Estimated by a model fitted to DFT

With ML-estimated HSE06, we obtain for a nearest-neighbor pair of substitutional S on the P sublattice and Hf on the Ga site in zinc-blende GaP (remark: shallow levels aren't counted) a transition level below conduction band (+2/0) of 0.28 eV. Calculations on F on the O site paired with a Ta_Be substitution in wurtzite BeO (space group P63mc) with surrogate HSE06 (remark: shallow levels aren't counted) yield a transition level below conduction band (0/-1) of 2.43 eV. With ML-estimated HSE06, we obtain for the Ge_Si-Zn_Si complex in quartz (SiO2) (space group P3221) (remark: shallow levels aren't counted) a +1/0 transition level relative to the CBM (downward) of 7.27 eV. With ML-estimated HSE06, we obtain for an Ag atom occupying a Zr site paired with a Nb atom occupying a Zr site in baddeleyite (ZrO2) (remark: shallow levels aren't counted) a distance of the -2/-3 level below the conduction band of 0.78 eV. Calculations on the nearest-neighbour configuration of La occupying one Ga site and a single Zn atom replacing Ga in InGaZnO4 (space group P2/m) (an ordered alloy) with ML-estimated HSE06 (remark: shallow levels aren't counted) yield a transition level below conduction band (+1/0) of 2.58 eV. Calculations on the F_N-O_i complex in wurtzite GaN with ML-predicted HSE06 (remark: shallow levels aren't counted) yield a depth of the +2/0 level below the CBM of 2.41 eV. With ML-estimated HSE06, we obtain for Cd replacing a Hf atom paired with interstitial C in monoclinic HfO2 (space group P21/c) (remark: shallow levels aren't counted) a depth of the -1/-2 level below the CBM of 1.99 eV. With ML-estimated HSE06, we obtain for an interstitial N atom paired with one Mn atom in an interstitial position at nearest-neighbour distance in hexagonal BN (remark: shallow levels aren't counted) a E_C − ε(+2/+1) of 5.26 eV. With surrogate HSE06, we obtain for Li substituting for Ga next to a V_Ga vacancy in β-Ga2O3 (remark: shallow levels aren't counted) an energy of the +2/+1 transition below the conduction band bottom of 3.42 eV. Calculations on a complex of Lu replacing a Hf atom and an Y atom occupying a Zr site in Hf0.5Zr0.5O2 in hafnia's polar orthorhombic form, with Hf and Zr in alternate (001) planes with ML-predicted HSE06 (remark: shallow levels aren't counted) yield a transition level below conduction band (+1/0) of 5.05 eV. Calculations on W on Ga's site next to interstitial vanadium (V, which isn't a vacancy) in zinc-blende GaAs (space group F-43m) with ML-estimated HSE (remark: shallow levels aren't counted) yield a trap depth Ec − Et (+2/+1) of 0.83 eV. Calculations on the C-on-O substitution as a nearest neighbour of an interstitial H atom in periclase (MgO) with ML-predicted HSE06 (remark: shallow levels aren't counted) yield a CBM-referenced depth of ε(+7/+5) of 6.22 eV. With surrogate HSE06, we obtain for the F_i-Ni_i pair in alpha-Al2O3 (remark: shallow levels aren't counted) a +1/0 level below the conduction band minimum of 4.75 eV. With surrogate HSE06, we obtain for interstitial Be beside N substituting for C in 4H-SiC (remark: shallow levels aren't counted) a +1/0 transition level relative to the CBM (downward) of 0.03 eV. Calculations on a complex of a Na_Ca substitution and Sr in place of one Ca atom in fluorite CaF2 with ML-HSE06 (remark: shallow levels aren't counted) yield a E_C − ε(0/-1) of 8.08 eV. Calculations on the C_i defect with Ag on the Si sublattice as its nearest neighbour in diamond cubic Si (space group Fd-3m) with ML-estimated HSE06 (remark: shallow levels aren't counted) yield a CBM-referenced depth of ε(-1/-2) of 0 eV. Calculations on N at a site normally held by O next to substitutional Nb on the La site in hexagonal La2O3 with ML-HSE06 (remark: shallow levels aren't counted) yield a ε(0/-1) measured down from the conduction band edge of 1.24 eV.